# Surrogate-model predictions for known or invented materials (not simulated directly)

formula	symmetry	system	functional	remark	result
amorphous AlHfZrBON (19.3 at.% Al, 15 at.% Hf, 2.3 at.% Zr, 1.9 at.% B, 51.7 at.% O and 9.8 at.% N)	-	-	ML-r²SCAN+rVV10	a learned potential made the glass	energy of formation -3.1 eV per atom
a-Nd0.7Al0.3O1.09N0.27–gallium antimonide interface	-	-	ML-r²SCAN with hybrid band edges	a learned potential made the glass; this method failed a lab check; 4f levels left out	conduction-edge offset (barrier for electrons) 1.8 eV
tetragonal HfSiZr	P4/mbm	-	ML-PBEsol	-	bulk modulus 141 GPa
amorphous indium tin magnesium gallium oxide (Sn/(In+Sn+Mg+Ga) = 0.25, Mg/(In+Sn+Mg+Ga) = 0.18, Ga/(In+Sn+Mg+Ga) = 0.07)	-	-	ML-r²SCAN+rVV10	a learned potential made the glass	energy of formation -2.0 eV per atom
tetragonal FeO6RhTe	P4_2nm	-	ML-r²SCAN+U	without LO-TO splitting	highest-frequency Γ mode without LO–TO splitting 758 1/cm
hexagonal N6Pb2Sc7	P-6m2	-	ML-r²SCAN+rVV10	-	estimated band gap 0.0 eV
monoclinic AgCsO6P2	P2_1/c	-	ML-r2SCAN	-	hole effective mass m_p* 18 m_e
β-Al1.25Ga0.75O3/β-Ga2O3 interface, strained to β-In0.25Ga1.75O3 (001)	-	-	an ML model of a dielectric-dependent hybrid with spin–orbit coupling	this method failed a lab check	ΔE_v (β-Al1.25Ga0.75O3 relative to β-Ga2O3) -0.2 eV
Sm3GaS6	Pnnm	-	ML-r2SCAN	-	hole effective mass m_p* 1.0 m_e
zinc oxide (000-1) with a V3Pt overlayer	-	-	ML-r2SCAN	-	interface energy -0.8 J m⁻²
chalcopyrite MgSb2Si(110) surface	-	from the bulk band edges	ML-HSE06	-	ionization energy 5.0 eV
SrErFe3SiO3N4	P63mc	-	ML-r²SCANh	-	high-frequency dielectric constant 5.8
Re(0001) on Ti-ended Ti3SiC2(0001) (312 MAX structure)	-	-	ML-r²SCAN+rVV10	this method failed a lab check	work of separation 5.3 J m⁻²
Ca2SbF	P21/c	interstitial Sb, in the growth that favours it most	ML-r²SCAN+rVV10 with HSE06 band edges	further charges may be stable	formation energy with the Fermi level at midgap 2.1 eV
3C-silver	-	single zirconium impurity atom	ML-r2SCAN	-	ΔH_sol (elemental solute reference) 0.4 eV
hexagonal AlMgSi	P-6m2	-	ML-r2SCAN	-	plasma frequency ω_p 7.2 eV
amorphous silicon phosphorus magnesium oxide (P/(Si+P+Mg) = 0.24, Mg/(Si+P+Mg) = 0.06)	-	-	ML-r2SCAN	a learned potential made the glass	zero-frequency dielectric constant 4.2
amorphous Te-Ga-Si (31 at.% Ga and 29 at.% Si, balance Te)	-	-	ML-r2SCAN	a learned potential made the glass	zero-frequency dielectric constant 15
monoclinic strontium selenite	P2_1/m	fluorine substitutional on oxygen (FO)	ML-r²SCAN with HSE06 band edges	further charges may be stable	(+1/0) charge transition level above the VBM 2.7 eV
tetragonal barium calcium tungstate (101)/tetragonal CZTS(100) interface	-	-	ML-r²SCAN+rVV10 with HSE06 band edges	-	ΔE_v (Ba2CaWO6 relative to Cu2ZnSnS4) -0.6 eV
orthorhombic ordered Ge0.875Si0.125O2	Cmmm	-	ML-HSE06	-	estimated band gap 4.1 eV
orthorhombic H8N3Na	C222_1	-	ML-r²SCAN and r²SCAN+rVV10	-	high-frequency dielectric constant 2.4
amorphous Ga0.8Mg0.2O1.02N0.25 on In2AsP	-	-	ML-r²SCAN with hybrid band edges	a learned potential made the glass; this method failed a lab check	conduction-edge offset (barrier for electrons) 1.0 eV
triclinic ordered K2Sn0.5Si0.5S3	P1	-	ML-r²SCAN+rVV10	-	directionally averaged lattice thermal conductivity κ_l at 300 K for a monoisotopic composition (Peierls–Boltzmann equation, r2SCAN) 0.4 W m⁻¹ K⁻¹